Mg2ZnSi in Amm2
functional: ML-r²SCAN
longitudinal sound velocity: 5.8 km s⁻¹

Zn4P6N12Se in I-43m, neutral P vacancy, P-rich
functional: ML-r²SCAN
ΔM_tot: 1.0 Bohr magnetons

PtIrSn4 in I4/mcm
functional: ML-r²SCAN
interband part of Im ε(ω) at a photon energy of 1.5 eV: 24

Sc6Zn4Fe2IrPt5 in P4/nmm
functional: ML-r²SCAN
opaque-surface solar absorptance α_sol: 41 %